Machine-learning estimates, not calculations

compound & functional & remark & work of separation [J/m²] \\
\hline
RbHgF$_{3}$ (100) [Pm$\bar{3}$m] with a TiC (100) [Fm$\bar{3}$m] overlayer & ML-predicted r²SCAN+rVV10 & this method failed a lab check: work of separation & 2.15 \\
SrCaSn (100) [Pnma] with an YbIn (111) [Pm$\bar{3}$m] overlayer & ML-predicted r²SCAN+rVV10 & this method failed a lab check: work of separation & 1.61 \\
Cu$_{2}$CdSiTe$_{4}$ (001) [I$\bar{4}$2m] with a BiCuS$_{2}$ (001) [Pnma] overlayer & ML-predicted r²SCAN+rVV10 & - & 0.45 \\
Cu (111) [Fm$\bar{3}$m] with a Mo$_{3}$Si (111) [Pm$\bar{3}$n] overlayer & ML-predicted r²SCAN+rVV10 & - & 3.53 \\